Rough figures, taken from calculations and perturbed at random

We ran approximate HSE06 on a vacancy–O defect pair (v_B–O_N) in h-boron nitride and found that its transition level ε(0/-) measured down from the CBM is 3.22 eV.
When C on Al's site next to Y on Al's site in α-Al2O3 (space group R-3c) is calculated with approximate HSE06, the transition level ε(2+/+) measured down from the CBM is 7.67 eV.
When Ta on Hf's site next to Y on Zr's site in HfZrO4 (space group Pc) (an ordered alloy) is calculated with approximate HSE06 (remark: some electrons of Ta_Hf–Y_Zr(-3) may be the host's own), the transition level ε(-/3-) measured down from the CBM is 0.47 eV.
We ran approximate HSE06 on an O–N defect pair (O_C–N_C) in 4H-silicon carbide and found that its transition level ε(2+/+) measured down from the CBM is 0.99 eV.